amorphous Mg0.58Si0.42O1.42 was studied in ML-r²SCAN (remark: a learned potential made the glass), where its predicted electronic band gap taking tail states into account equals 4.2 eV.

Within ML-r²SCAN, BaCa3TaBiO8 in Cmmm is found to have a conduction-band effective mass of 0.9 m_0.